Estimates for ideal, clean interfaces

{"formula": "Fm-3m Rh(100) covered by Pm-3m CoAl(111)", "xc": "ML-r2SCAN+rVV10", "ideal work of separation [J m-2]": 4.89}
{"formula": "Immm CsS(010) covered by R-3 ZnGeO3(0001)", "xc": "ML-r2SCAN+rVV10", "ideal work of separation [J m-2]": 0.78}
{"formula": "Pmc21 AlInN2(100) [wurtzite (11-20)] covered by Pbcn CaNb2O6(100)", "xc": "ML-r2SCAN+rVV10", "ideal work of separation [J m-2]": 1.09}
{"formula": "Pnma SrHfO3(010) covered by P63/mcm Zr5Ge3(10-10)", "xc": "ML-r2SCAN+rVV10", "remark": "this method failed a lab check: work of separation", "ideal work of separation [J m-2]": 1.87}